Approximate values: calculated results with some random noise added.

The entry for the vacancy-carbon pair (Va(W)–C(S)) in tungstenite (WS2) (P63/mmc) records the approximate DFT-HSE06 (-/2-) double acceptor level below the conduction band as 0.32 eV.
Approximate DFT-HSE06 puts the (-/2-) double acceptor level below the conduction band for the tin-beryllium pair (Sn(C)–Be(C)) in cubic diamond (C) at 0.4 eV.
Approximate DFT-HSE06 puts the (+/0) donor level below the conduction band for the yttrium-fluorine pair (Y(Hf)–F(O)) in ordered Hf0.5Zr0.5O2 (Pc, atomically ordered alloy) at about 5.13 eV.
For the (2-/3-) triple acceptor level below the conduction band for C on S's site next to F on S's site in 2H-MoS2 (P63/mmc) (remark: at or just beyond a band edge in HSE06), the approximate DFT-HSE06 value is 0.5 eV.
The table lists the approximate DFT-HSE06 (0/2-) transition level below the conduction band for the hydrogen-beryllium pair (H(i)–Be(Ga)) in GaAs (remark: at or just beyond a band edge in HSE06) as about -0.16 eV.
Based on approximate DFT-HSE06, the (-/3-) transition level below the conduction band for an oxygen-on-nitrogen antisite in sinoite (Si2N2O) (remark: some electrons of O_N(-3) may be the host's own) is estimated at about 0.20 eV.
The (+/-) transition level below the conduction band that approximate DFT-HSE06 assigns to interstitial H next to interstitial O in beta-Ga2O3 (C2/m) is about 1.61 eV.
For reference, the approximate DFT-HSE06 (2-/4-) transition level below the conduction band for C on O's site next to Mg on Hf's site in monoclinic HfO2 (P21/c) is about 1.7 eV.
[approximate DFT-HSE06] The (2+/0) transition level below the conduction band for As on C's site next to As on C's site in C (Fd-3m) (remark: As_C–As_C(0) has rearranged away from the named sites; the host may rearrange around As_C–As_C(0); As_C–As_C(0) may not be converged) is 2.4 eV.
In the case of the zinc-beryllium pair (Zn(Ga)–Be(Ga)) in β-Ga2O3 (remark: the host may rearrange around Be_Ga–Zn_Ga(+2); the host may rearrange around Be_Ga–Zn_Ga(+1)), the (2+/+) double donor level below the conduction band from approximate DFT-HSE06 is 3.4 eV.
The approximate DFT-HSE06 data give the (0/2-) transition level below the conduction band for Mg on Hf's site in HfO2 (Pca21) (remark: the host may rearrange around Mg_Hf(0)) as about 4.67 eV.
Approximate DFT-HSE06 (+/0) donor level below the conduction band for Mg on Ga's site next to Si on Ga's site in β-Ga2O3 (C2/m): 3.68 eV.
In this work, the (+/0) donor level below the conduction band for the silicon-boron pair (Si(N)–B(Si)) in beta-Si3N4 (remark: B_Si–Si_N(0) can rearrange into a lower defect; B_Si–Si_N can rearrange into a lower defect) at the approximate DFT-HSE06 level is 3.9 eV.
For a system consisting of the fluorine interstitial paired with vanadium at the silicon position in 4H-SiC (P63mc), the approximate DFT-HSE06 (+/0) donor level below the conduction band is about 2.42 eV.
Turning to N on O's site next to Si on Al's site in α-Al2O3 (R-3c), the approximate DFT-HSE06 (3+/2+) triple donor level below the conduction band amounts to about 7.4 eV.
If you need the (5+/3+) transition level below the conduction band for nitrogen at the oxygen position in ferroelectric orthorhombic HfO2 (remark: the host may rearrange around N_O(+5); N_O(+5) may not be converged), approximate DFT-HSE06 gives about 5.12 eV.
For the (2+/0) transition level below the conduction band of the hydrogen-niobium pair (H(i)–Nb(Ti)) in rutile (TiO2) (remark: sensitive to the host's soft mode), approximate DFT-HSE06 yields about 0.10 eV.
